Task: estimate the ML-r2SCAN+rVV10 result for amorphous Si69Ba18Al13 oxynitride with 87% N (remark: a learned potential made the glass).
Answer: formation energy per atom (E_form) -1.4 eV per atom

Task: estimate the ML-r2SCAN+rVV10 result for amorphous Fe46Si32Ti15Hf7 oxide (remark: a learned potential made the glass).
Answer: formation energy per atom (E_form) -2.8 eV per atom

Task: estimate the ML-r2SCAN+rVV10 result for amorphous As62Te25Se13 (remark: a learned potential made the glass).
Answer: formation energy per atom (E_form) 0.1 eV per atom

Q: What does ML-r2SCAN+rVV10 give for a-Se-Ge-As (40 at.% Ge and 15 at.% As, balance Se) (remark: a learned potential made the glass)?
A: The formation energy per atom (E_form) is -0.1 eV per atom.

Task: estimate the ML-r2SCAN+rVV10 result for amorphous niobium silicon germanium oxide (Nb0.66Si0.27Ge0.07O2.33) (remark: a learned potential made the glass).
Answer: formation energy per atom (E_form) -2.8 eV per atom

Q: What does ML-r2SCAN+rVV10 give for a-Si0.765C0.235:H (19 at.% H, 2.516 g/cm3) (remark: a learned potential made the glass)?
A: The formation energy per atom (E_form) is 0.2 eV per atom.

Task: estimate the ML-r2SCAN+rVV10 result for amorphous lead bismuth niobium oxide (Pb0.51Bi0.29Nb0.2O1.445) (remark: a learned potential made the glass).
Answer: formation energy per atom (E_form) -1.7 eV per atom

Task: estimate the ML-r2SCAN+rVV10 result for amorphous Y74Al22Sb4 oxide (remark: a learned potential made the glass).
Answer: formation energy per atom (E_form) -3.6 eV per atom

Q: What does ML-r2SCAN+rVV10 give for a-IGTO (Sn:Ga:In = 41:34:25) (remark: a learned potential made the glass)?
A: The formation energy per atom (E_form) is -1.8 eV per atom.

Task: estimate the ML-r2SCAN+rVV10 result for a-Se-As-Ge (25 at.% As and 24 at.% Ge, balance Se) (remark: a learned potential made the glass).
Answer: formation energy per atom (E_form) -0.1 eV per atom

Task: estimate the ML-r2SCAN+rVV10 result for amorphous scandium tantalum lanthanum oxide (Sc0.53Ta0.33La0.14O1.83) (remark: a learned potential made the glass).
Answer: formation energy per atom (E_form) -3.5 eV per atom

Q: What does ML-r2SCAN+rVV10 give for amorphous Ni39P35Zn20La6 oxide (remark: a learned potential made the glass)?
A: The formation energy per atom (E_form) is -2.3 eV per atom.

Task: estimate the ML-r2SCAN+rVV10 result for amorphous Ti45Ta42Sc13 oxide (remark: a learned potential made the glass).
Answer: formation energy per atom (E_form) -3.2 eV per atom

Q: What does ML-DFT-r2SCAN give for amorphous Al-B-Si alloy (19 at.% B and 12 at.% Si, balance Al) (remark: a learned potential made the glass)?
A: The formation energy per atom (E_form) is 0.1 eV per atom.

Q: What does ML-r2SCAN+rVV10 give for amorphous tantalum zinc oxide (Ta0.64Zn0.36O1.96) (remark: a learned potential made the glass)?
A: The formation energy per atom (E_form) is -2.7 eV per atom.

Task: estimate the ML-r2SCAN+rVV10 result for a-AlCaON (26.3 at.% Al, 23.4 at.% Ca, 25.1 at.% O and 25.1 at.% N) (remark: a learned potential made the glass).
Answer: formation energy per atom (E_form) -2.2 eV per atom

Q: What does ML-DFT-r2SCAN give for amorphous Co46Fe43Nb11 (remark: a learned potential made the glass)?
A: The formation energy per atom (E_form) is 0.1 eV per atom.

Q: What does ML-r2SCAN+rVV10 give for a-ZrBaON (33 at.% Zr, 3.7 at.% Ba, 50.7 at.% O and 12.7 at.% N) (remark: a learned potential made the glass)?
A: The formation energy per atom (E_form) is -3.2 eV per atom.

Q: What does ML-r2SCAN+rVV10 give for amorphous lanthanum barium titanium strontium oxide (La0.56Ba0.17Ti0.15Sr0.12O1.43) (remark: a learned potential made the glass)?
A: The formation energy per atom (E_form) is -3.5 eV per atom.

Q: What does ML-r2SCAN+rVV10 give for a-SiMgAlCaON (20.6 at.% Si, 10.1 at.% Mg, 6.5 at.% Al, 3.2 at.% Ca, 50 at.% O and 9.5 at.% N) (remark: a learned potential made the glass)?
A: The formation energy per atom (E_form) is -2.7 eV per atom.

Task: estimate the ML-r2SCAN+rVV10 result for amorphous Ca80Si20 oxynitride with 16% N (remark: a learned potential made the glass).
Answer: formation energy per atom (E_form) -2.8 eV per atom

Task: estimate the ML-r2SCAN+rVV10 result for amorphous La60Sc20Hf20 oxynitride with 26% N (remark: a learned potential made the glass).
Answer: formation energy per atom (E_form) -3.1 eV per atom

Task: estimate the ML-r2SCAN+rVV10 result for amorphous Zn39As34Sn27 oxide (remark: a learned potential made the glass).
Answer: formation energy per atom (E_form) -1.7 eV per atom

Q: What does ML-r2SCAN+rVV10 give for amorphous titanium niobium lanthanum oxide (Ti0.47Nb0.3La0.23O2.035) (remark: a learned potential made the glass)?
A: The formation energy per atom (E_form) is -3.3 eV per atom.